Crystal & Symmetry & Case & Method & Remark & Result \\
\hline
NbNi2As3 & Pmmn & - & ML-r²SCAN+rVV10 & - & estimated band gap 0.00 eV \\
Y$_{8}$MgPd$_{8}$C$_{2}$S$_{7}$ & P$\bar{6}$m2, #187 & - & ML-r²SCAN+rVV10 & - & bulk modulus 112 GPa \\
SrCo2(PO4)2 & P-3 & - & ML-r²SCAN+U & - & estimated band gap 3.95 eV \\
GeBi2CCl2O6 & Amm2 & (010) surface & ML-r²SCAN+rVV10 & - & ionization potential 7.23 eV \\
amorphous La$_{21.6}$Si$_{9.1}$Al$_{6.1}$Zr$_{1.1}$O$_{62}$ & - & - & ML-r2SCAN & a learned potential made the glass & static dielectric constant 17.3 \\
junction between GaAs and Hg$_{0.3125}$Zn$_{0.6875}$S$_{0.4375}$Te$_{0.5625}$ grown on GaAs(110) & - & - & ML-HSE06 with spin–orbit coupling & this method failed a lab check & electron barrier from the first layer into the second -0.11 eV \\
In(101) bonded to Y$_{2}$SiO$_{5}$($\bar{1}$11) & - & - & ML-r²SCAN+rVV10 & this method failed a lab check & work of separation 0.68 J/m² \\
CaSnO$_{3}$ & Pnma, #62 & Cl$_{\mathrm{O}}$, in the growth that favours it most & ML-r²SCAN with HSE06 band edges & further charges may be stable & formation energy with Fermi level in mid gap 1.44 eV \\